Estimated by a model fitted to DFT

estimated HSE06 predicts that a defect pair of a N dopant on a C site and a Cl dopant on a C site (NC–ClC) in 4H-silicon carbide (remark: shallow levels aren't counted) has a transition level ε(+4/+3) measured from the VBM of 1.23 eV.

estimated HSE06 gives Nb on Hf's site next to interstitial F in monoclinic HfO2 [P21/c] an association energy (energy cost of separating the pair) for neutral defects of 2.83 eV.